Surrogate-model predictions

C2/m NbAs2(001) on P21/c Pt5Se4(001) was studied in ML-estimated r²SCAN+rVV10, where its work of separation W$_{sep}$ equals 2.3 J/m2.
a CoPt(001)/RuO$_2$(100) junction was studied in ML-estimated r²SCAN+rVV10, where its work of separation W$_{sep}$ equals 3.1 J/m2.
Within ML-estimated r²SCAN+rVV10, P-6m2 LiPd(10-10) on I-42d CdSnP2(110) (remark: this method failed a lab check: work of separation) is found to have a work of separation W$_{sep}$ of 2.2 J/m2.
Within ML-estimated r²SCAN+rVV10, a Co$_2$B(211)/Mo(100) junction is found to have a work of separation W$_{sep}$ of 5.3 J/m2.